Surrogate-model predictions

silver indium telluride (001) grown on tin dioxide (110) was studied in ML-predicted r²SCAN+rVV10, where its interface separation energy equals 1.13 J/m².
Within ML-predicted r²SCAN+rVV10, NbAu₂(112̄0) grown on Ba₂ZnN₂(001) (remark: this method failed a lab check: work of separation) is found to have an interface separation energy of 1.33 J/m².
Within ML-predicted r²SCAN+rVV10, indium(101) grown on Mg₃Nb₆O₁₁(011̄2) (remark: this method failed a lab check: work of separation) is found to have an interface separation energy of 1.13 J/m².
Within ML-predicted r²SCAN+rVV10, Pm-3m TiIr3(100) on Cmmm CdUO4(010) (remark: this method failed a lab check: work of separation) is found to have an interface separation energy of 2.33 J/m².
Within ML-predicted r²SCAN+rVV10, LiZn(111) grown on KPrS₂(0001) (remark: this method failed a lab check: work of separation) is found to have an interface separation energy of 0.57 J/m².
Within ML-predicted r²SCAN+rVV10, MnIr(101) grown on titanium aluminum carbide 312 (0001) is found to have an interface separation energy of 4.72 J/m².
Within ML-predicted r²SCAN+rVV10, Ir₃Ge₇(100) grown on iridium triarsenide (100) (remark: this method failed a lab check: work of separation) is found to have an interface separation energy of 2.18 J/m².
Within ML-predicted r²SCAN+rVV10, thorium(100) grown on cesium tellurium chloride (110) (remark: this method failed a lab check: work of separation) is found to have an interface separation energy of 2.38 J/m².
platinum(111) grown on ZrCoBi(110) was studied in ML-predicted r²SCAN+rVV10 (remark: this method failed a lab check: work of separation), where its interface separation energy equals 3.66 J/m².
Within ML-predicted r²SCAN+rVV10, hafnium carbide (100) grown on indium(101) is found to have an interface separation energy of 1.49 J/m².
Within ML-predicted r²SCAN+rVV10, Cmce Ga(001) on R-3m Bi2Te2S(0001) (remark: this method failed a lab check: work of separation) is found to have an interface separation energy of 0.51 J/m².
tantalum nitride (101̄0) (P6̄2m) grown on LiRhO₂(0001) was studied in ML-predicted r²SCAN+rVV10 (remark: this method failed a lab check: work of separation), where its interface separation energy equals 2.62 J/m².
Cmcm ZrSi2(021) on C2/m TiO(20-1) was studied in ML-predicted r²SCAN+rVV10, where its interface separation energy equals 2.09 J/m².
copper aluminum diselenide (110) grown on magnesium cyanamide (011̄2) was studied in ML-predicted r²SCAN+rVV10, where its interface separation energy equals 0.26 J/m².
Within ML-predicted r²SCAN+rVV10, Zr₃Si(110) grown on zirconium monogermanide (110) is found to have an interface separation energy of 3.4 J/m².
yttrium sesquicarbide (100) grown on CoPt(001) was studied in ML-predicted r²SCAN+rVV10, where its interface separation energy equals 2.98 J/m².
silver(100) grown on calcium chromate (101) was studied in ML-predicted r²SCAN+rVV10 (remark: this method failed a lab check: work of separation), where its interface separation energy equals 0.64 J/m².
HfSiS(001) grown on hafnium monosilicide (110) was studied in ML-predicted r²SCAN+rVV10, where its interface separation energy equals 0.97 J/m².
nickel disilicide (110) grown on silicon(110) was studied in ML-predicted r²SCAN+rVV10 (remark: this method failed a lab check: work of separation), where its interface separation energy equals 2.52 J/m².
Within ML-predicted r²SCAN+rVV10, Fm-3m AgBr(111) on F-43m InP(111)A is found to have an interface separation energy of 1.08 J/m².
Within ML-predicted r²SCAN+rVV10, Hf₅Te₄(110) grown on hafnium dodecaboride (100) is found to have an interface separation energy of 1.97 J/m².
chromium(100) grown on lanthanum dihydride (111) was studied in ML-predicted r²SCAN+rVV10, where its interface separation energy equals 1.37 J/m².
NbRu(111) grown on tantalum diantimonide (101̄) was studied in ML-predicted r²SCAN+rVV10, where its interface separation energy equals 2.94 J/m².
Within ML-predicted r²SCAN+rVV10, vanadium nitride (100) grown on zirconium disilicide (021) is found to have an interface separation energy of 1.45 J/m².